Estimated by a model fitted to DFT

{"compound": "hexagonal BN", "system": "complex of carbon incorporated on the boron sublattice and molybdenum incorporated on the boron sublattice (C_B–Mo_B)", "method": "ML-predicted HSE06", "binding energy for C_B (q = 0) + Mo_B (q = -1) -> (C_B-Mo_B) (q = -1) (energy released on pairing) [eV]": 1.15}
{"compound": "rhombohedral LaAlO3", "system": "complex of lutetium incorporated on the lanthanum sublattice and nitrogen incorporated on the oxygen sublattice (Lu_La–N_O)", "method": "surrogate HSE06", "binding energy for Lu_La (q = 0) + N_O (q = +4) -> (Lu_La-N_O) (q = +4) (energy released on pairing) [eV]": 0.35}
{"compound": "hexagonal La2O3", "space_group": "P-3m1, No. 164", "system": "complex of beryllium incorporated on the lanthanum sublattice and zinc incorporated on the lanthanum sublattice (Be_La–Zn_La)", "method": "estimated HSE06", "binding energy for Be_La (q = +1) + Zn_La (q = 0) -> (Be_La-Zn_La) (q = +1) (energy released on pairing) [eV]": 0.89}
{"compound": "monoclinic ZrO2", "system": "complex of nitrogen incorporated on the oxygen sublattice and a chlorine interstitial (N_O–Cl_i)", "method": "ML-estimated HSE06", "binding energy for N_O (q = +5) + Cl_i (q = +1) -> (N_O-Cl_i) (q = +6) (energy released on pairing) [eV]": 0.17}
{"compound": "ZnO", "system": "complex of gallium incorporated on the zinc sublattice and a lithium interstitial (Ga_Zn–Li_i)", "method": "surrogate HSE06", "binding energy for Ga_Zn (q = +1) + Li_i (q = +1) -> (Ga_Zn-Li_i) (q = +2) (energy released on pairing) [eV]": -0.56}
{"compound": "cubic Y2O3", "system": "complex of iron incorporated on the yttrium sublattice and silicon incorporated on the oxygen sublattice (Fe_Y–Si_O)", "method": "ML-estimated HSE06", "binding energy for Fe_Y (q = 0) + Si_O (q = +3) -> (Fe_Y-Si_O) (q = +3) (energy released on pairing) [eV]": 3.16}
{"compound": "θ-Al2O3", "space_group": "C2/m", "system": "N on O's site next to interstitial Mn", "method": "surrogate HSE06", "binding energy for N_O (q = -1) + Mn_i (q = 0) -> (N_O-Mn_i) (q = -1) (energy released on pairing) [eV]": 0.28}
{"compound": "m-HfO2", "system": "complex of boron incorporated on the hafnium sublattice and tungsten incorporated on the hafnium sublattice (B_Hf–W_Hf)", "method": "surrogate HSE06", "binding energy for B_Hf (q = 0) + W_Hf (q = +2) -> (B_Hf-W_Hf) (q = +2) (energy released on pairing) [eV]": 0.63}